{"compound": "TiPbO4", "space_group": "I41md", "system": "neutral Pb vacancy, Pb-rich", "method": "ML-r2SCAN meta-GGA", "formation energy E_f [eV]": 7.13}
{"compound": "Nb7Si", "space_group": "Pm-3", "system": "(100) surface", "method": "ML-r2SCAN meta-GGA", "specific surface energy [J m⁻²]": 2.41}
{"compound": "Fm-3m NaCl(100) on P-31m PbSb2O6(10-12)", "method": "ML-r2SCAN+rVV10 with HSE06 band edges", "valence band step from PbSb2O6 to NaCl [eV]": -0.92}
{"compound": "(0 0 1) SbTa surface", "space_group": "#11", "method": "ML-r2SCAN meta-GGA", "E_ads(H) from r2SCAN [eV]": -0.72}
{"compound": "Cu2SiO4", "space_group": "#2", "method": "ML-HSE06 hybrid DFT", "predicted electronic band gap [eV]": 3.51}
{"compound": "interface of Cd0.25Zn0.75O with In0.125Al0.4375Ga0.4375N on GaN(0001)", "method": "ML-HSE06 with spin–orbit coupling", "remark": "this method failed a lab check", "conduction band step from Cd0.25Zn0.75O to In0.125Al0.4375Ga0.4375N [eV]": 1.03}
{"compound": "Be3Zn2Fe10O20", "space_group": "Cmcm", "system": "(130) surface", "method": "ML-r2SCAN meta-GGA", "valence band maximum below the vacuum level [eV]": 5.42}
{"compound": "CsDy2Ag3Te5", "space_group": "Cmcm", "method": "ML-HSE06 hybrid DFT", "remark": "4f levels left out", "predicted electronic band gap [eV]": 1.60}
{"compound": "Sn", "space_group": "#141", "system": "dilute As impurity", "method": "ML-r2SCAN meta-GGA", "solution energy referenced to the solute's elemental chemical potential [eV]": 0.23}
{"compound": "a-HfO2-In2O3-Al2O3 (molar ratio 88.9:6.7:4.4)", "method": "ML-r2SCAN+rVV10", "remark": "a learned potential made the glass", "formation energy relative to the pure elements [eV per atom]": -3.49}
{"compound": "KYRuH6", "space_group": "#216", "method": "ML-r2SCAN meta-GGA", "incompressibility [GPa]": 63}
{"compound": "UIr", "space_group": "Cmcm", "method": "ML-r2SCAN meta-GGA", "ΔE_f [eV per atom]": -0.70}
{"compound": "P4/nmm PbBrF(001) on I-42d CuGaS2(110)", "method": "ML-r2SCAN+rVV10 with HSE06 band edges", "valence band step from CuGaS2 to PbBrF [eV]": -1.91}
{"compound": "Mn2Fe5Zn", "space_group": "#139", "system": "neutral Fe-site vacancy (VFe), Fe-rich", "method": "ML-r2SCAN meta-GGA", "formation energy E_f [eV]": 1.51}
{"compound": "Li5MnN2", "space_group": "#47", "system": "Mn_Li–Li_Mn double antisite, charge: 0", "method": "ML-r2SCAN meta-GGA", "energy cost of swapping two nearby atoms [eV]": 1.12}
{"compound": "BaS3", "space_group": "P-421m", "system": "Cl on S's site", "method": "ML-r2SCAN with HSE06 band edges", "remark": "further charges may be stable", "(0/-) level relative to the valence band maximum [eV]": 1.15}
{"compound": "Hf(10-10) [P6_3/mmc] on a TeO2(101) [P4_12_12] substrate", "method": "ML-r2SCAN+rVV10 with HSE06 band edges", "remark": "this method failed a lab check", "Schottky barrier to the conduction band [eV]": 1.25}
{"compound": "Ba2Sr8Mg", "space_group": "P63mc", "method": "ML-DFT (PBEsol)", "incompressibility [GPa]": 11.9}
{"compound": "Al0.1875Ga0.8125As0.75P0.25/Si0.46875Ge0.53125 on Ge(110)", "method": "ML-HSE06 with spin–orbit coupling", "remark": "this method failed a lab check", "conduction band step from Al0.1875Ga0.8125As0.75P0.25 to Si0.46875Ge0.53125 [eV]": -0.32}
{"compound": "film of Bi2Sn2O7(110) [Fd-3m] on Ag2BaS2(0001) [P-3m1]", "method": "ML-r2SCAN+rVV10 with HSE06 band edges", "valence band step from Ag2BaS2 to Bi2Sn2O7 [eV]": -1.58}
{"compound": "interface of In0.1875Ga0.8125Sb with Al0.6875Ga0.3125As0.6875Sb0.3125 on GaSb(001)", "method": "ML-HSE06 with spin–orbit coupling", "remark": "this method failed a lab check", "valence band step from Al0.6875Ga0.3125As0.6875Sb0.3125 to In0.1875Ga0.8125Sb [eV]": 0.51}
{"compound": "ScFeZn2", "space_group": "#63", "method": "ML-r2SCAN meta-GGA", "bulk resistivity at room temperature [μΩ-cm]": 40.8}
{"compound": "interface of In0.125Al0.5625Ga0.3125N with Al0.125Ga0.875N on GaN(10−10)", "method": "ML-HSE06 with spin–orbit coupling", "remark": "this method failed a lab check", "conduction band step from In0.125Al0.5625Ga0.3125N to Al0.125Ga0.875N [eV]": -0.08}
{"compound": "Sr5SnGe2Te8", "space_group": "#31", "method": "ML-DD-RSH-CAM with spin-orbit coupling", "predicted electronic band gap [eV]": 1.24}